These calculated values have been blurred a little, so none is exact

approximate HSE predicts that C at the Si position paired with K at an interstitial site in low quartz (SiO2) has a (2+/+) thermodynamic transition level above the valence band edge of 1.1 eV.
approximate HSE predicts that Be vacancy in wurtzite BeO in P63mc has a (−/2−) thermodynamic transition level above the valence band edge of 2.45 eV.
approximate HSE predicts that In at the Hf position paired with Ta at the Hf position in baddeleyite-type HfO2 has a (−/2−) thermodynamic transition level above the valence band edge of 5.3 eV.
approximate HSE gives B at the C position in 3C-SiC a (+/0) thermodynamic transition level above the valence band edge of 0.69 eV.
approximate HSE predicts that Al at the Zr position paired with Ti at the Hf position in monoclinic ordered Hf0.5Zr0.5O2 in Pc (ordered alloy phase) (remark: the host may rearrange around Al_Zr–Ti_Hf(+1); the host may rearrange around Al_Zr–Ti_Hf(+2)) has a (2+/+) thermodynamic transition level above the valence band edge of 0.01 eV.
approximate HSE predicts that Fe at the Ga position paired with H at an interstitial site in β-Ga2O3 in C2/m has a (2+/+) thermodynamic transition level above the valence band edge of 0.34 eV.
approximate HSE gives N at the O position in theta-Al2O3 a (+/0) thermodynamic transition level above the valence band edge of 0.84 eV.
approximate HSE gives Al at the Zr position paired with Si at the Zr position in monoclinic ZrO2 in P21/c a (0/−) thermodynamic transition level above the valence band edge of 1.42 eV.
approximate HSE predicts that O at the P position paired with a P vacancy defect in cubic GaP (remark: the host may rearrange around O_P–v_P(0); O_P–v_P(-1) can rearrange into a lower defect; the host may rearrange around O_P–v_P(-1); O_P–v_P can rearrange into a lower defect) has a (0/−) thermodynamic transition level above the valence band edge of 1.56 eV.
approximate HSE gives Sn at the In position paired with an O self-interstitial in bixbyite In2O3 in Ia-3 a (2+/+) thermodynamic transition level above the valence band edge of 0.7 eV.
approximate HSE gives Hf at the Ge position paired with Y at the Ge position in quartz-type GeO2 (remark: the host may rearrange around Hf_Ge–Y_Ge(+1); a lower state of Hf_Ge–Y_Ge(+1) may be missing; the host may rearrange around Hf_Ge–Y_Ge(+2)) a (2+/+) thermodynamic transition level above the valence band edge of 0.38 eV.
approximate HSE gives an oxygen–zirconium divacancy in zircon-type ZrSiO4 (remark: v_O–v_Zr(-4) may not be converged) a (2−/4−) thermodynamic transition level above the valence band edge of 5.2 eV.